A fitted model's guesses for real and hypothetical materials (not calculations):

ML-r2SCAN+rVV10 run on Tl2Pb2Te3 in C2/m finished: effective mass of electrons = 0.22 m0
ML-DFT-r2SCAN run on orthorhombic Ga(OH)O in No. 33 finished: effective mass of electrons = 0.3 m0
ML-DFT-r2SCAN run on rhombohedral BaTi4(PO4)6 in No. 148 finished: effective mass of electrons = 22 m0
ML-r2SCAN+rVV10 run on tetragonal Ba2AuP in No. 141 finished: effective mass of electrons = 0.3 m0